Ta3BiBr6O6 (space group Cmce) by ML-HSE -> predicted bandgap energy 3.02 eV
Mn2Se3 (space group Cc) by ML-HSE -> predicted bandgap energy 0.00 eV
Rb2U2O7 (space group P2_1/c) by ML-G0W0 with spin-orbit coupling -> predicted bandgap energy 3.95 eV
Y4Bi2O9 (space group I4/m) by ML-HSE -> predicted bandgap energy 3.40 eV
SrLaMnSnO6 (space group P1) by ML-HSE -> predicted bandgap energy 2.25 eV
La3N (space group P6_3/mcm) by ML-HSE -> predicted bandgap energy 0.00 eV
NiMnO3 (space group R-3) by ML-HSE -> predicted bandgap energy 3.25 eV
Sc3Cr6Te8Se5 (space group Cmme) by ML-HSE -> predicted bandgap energy 0.00 eV
Pb4O7F (space group Pc) by ML-HSE -> predicted bandgap energy 0.62 eV
In2CeBr8 (space group C2/m) by ML-HSE -> predicted bandgap energy 1.69 eV
AcNpO5 (space group Immm) by ML-HSE -> predicted bandgap energy 2.89 eV
K4HfTh2Mn4S8O6 (space group Pma2) by ML-HSE -> predicted bandgap energy 0.79 eV
BaNd2CoSe5 (space group I4/mcm) by ML-HSE (remark: 4f levels left out) -> predicted bandgap energy 1.61 eV
BaIr2Sb2 (space group C2/c) by ML-HSE -> predicted bandgap energy 0.00 eV
LiLuP2S6 (space group C2/c) by ML-HSE -> predicted bandgap energy 3.61 eV
K2Sn3I8 (space group C2/m) by ML-HSE -> predicted bandgap energy 2.90 eV